Estimates for ideal, clean interfaces

At the ML-predicted r2SCAN+rVV10 level, cubic PrH<sub>2</sub>(111) deposited on tetragonal CaWO<sub>4</sub>(101) (remark: this method failed a lab check: work of separation) shows a work of separation (WoS) of 0.74 J/m².
According to ML-predicted r2SCAN+rVV10, cubic PdSb<sub>2</sub>(100) deposited on cubic KZnF<sub>3</sub>(100) (remark: this method failed a lab check: work of separation) has a work of separation (WoS) of 0.44 J/m².
At the ML-predicted r2SCAN+rVV10 level, orthorhombic Ag<sub>3</sub>Sn(100) deposited on W(111) (Im-3m) shows a work of separation (WoS) of 3.04 J/m².
At the ML-predicted r2SCAN+rVV10 level, Immm Na2PtO2(011) on Ibam SiSe2(110) shows a work of separation (WoS) of 0.37 J/m².
According to ML-predicted r2SCAN+rVV10, cubic Li(111) deposited on hexagonal ThNi<sub>2</sub>(0001) has a work of separation (WoS) of 2.44 J/m².
According to ML-predicted r2SCAN+rVV10, orthorhombic ZnGeN<sub>2</sub>(010) deposited on monoclinic Ta<sub>2</sub>O<sub>5</sub>(110) has a work of separation (WoS) of 1.3 J/m².
According to ML-predicted r2SCAN+rVV10, Pm-3m CoGa(111) on R-3m CdCl2(0001) (remark: this method failed a lab check: work of separation) has a work of separation (WoS) of 0.88 J/m².
According to ML-predicted r2SCAN+rVV10, I41/amd Sn(110) on Fd-3m C(110) (remark: this method failed a lab check: work of separation) has a work of separation (WoS) of 3.05 J/m².
According to ML-predicted r2SCAN+rVV10, cubic Cu<sub>3</sub>NbSe<sub>4</sub>(110) deposited on orthorhombic ZrGeTe<sub>4</sub>(010) has a work of separation (WoS) of 0.34 J/m².
According to ML-predicted r2SCAN+rVV10, La(111) on Si-ended Mo5Si3(110) (W5Si3 structure) (remark: this method has passed no lab check, and failed one on pairs that react) has an interfacial cleavage energy of 2.72 J/m².
At the ML-predicted r2SCAN+rVV10 level, hexagonal YB<sub>2</sub>(10-11) deposited on rhombohedral BaSiF<sub>6</sub>(10-10) (remark: this method failed a lab check: work of separation) shows a work of separation (WoS) of 0.77 J/m².
According to ML-predicted r2SCAN+rVV10, tetragonal NbAs(001) deposited on W(100) (Pm-3n) has a work of separation (WoS) of 5.89 J/m².
According to ML-predicted r2SCAN+rVV10, hexagonal Cr<sub>2</sub>AlC(10-10) deposited on tetragonal SrWO<sub>4</sub>(101) (remark: this method failed a lab check: work of separation) has a work of separation (WoS) of 0.84 J/m².
At the ML-predicted r2SCAN+rVV10 level, cubic Al(111) deposited on monoclinic CuAl(10-1) shows a work of separation (WoS) of 2.08 J/m².
According to ML-predicted r2SCAN+rVV10, Fm-3m Pd(110) on Pnma Pt2Ge3(201) has a work of separation (WoS) of 3.86 J/m².
According to ML-predicted r2SCAN+rVV10, cubic PdCu<sub>3</sub>(110) deposited on hexagonal Pm(0001) has a work of separation (WoS) of 3.35 J/m².
At the ML-predicted r2SCAN+rVV10 level, tetragonal Pt<sub>3</sub>Ge(101) deposited on orthorhombic Co<sub>2</sub>Si(001) shows a work of separation (WoS) of 3.64 J/m².
According to ML-predicted r2SCAN+rVV10, tetragonal Gd<sub>2</sub>BiO<sub>2</sub>(101) deposited on cubic CoAl(110) has a work of separation (WoS) of 1.52 J/m².
According to ML-predicted r2SCAN+rVV10, cubic MgCu<sub>2</sub>(111) deposited on hexagonal Ta<sub>3</sub>AlC<sub>2</sub>(0001) has a work of separation (WoS) of 4.1 J/m².
At the ML-predicted r2SCAN+rVV10 level, hexagonal MoS<sub>2</sub>(0001) deposited on tetragonal AlInP<sub>2</sub>(112) [zincblende (110)] shows a work of separation (WoS) of 0.26 J/m².
According to ML-predicted r2SCAN+rVV10, cubic ZrRh<sub>3</sub>(100) deposited on rhombohedral PtTe(0001) has a work of separation (WoS) of 2.39 J/m².
At the ML-predicted r2SCAN+rVV10 level, cubic ZnAl<sub>2</sub>O<sub>4</sub>(100) deposited on cubic LiF(100) shows a work of separation (WoS) of 0.67 J/m².
At the ML-predicted r2SCAN+rVV10 level, cubic Ir(111) deposited on orthorhombic BiCuS<sub>2</sub>(001) (remark: this method failed a lab check: work of separation) shows a work of separation (WoS) of 2.01 J/m².
At the ML-predicted r2SCAN+rVV10 level, hexagonal NbB<sub>2</sub>(10-11) deposited on tetragonal Ti<sub>2</sub>N(110) shows a work of separation (WoS) of 4.13 J/m².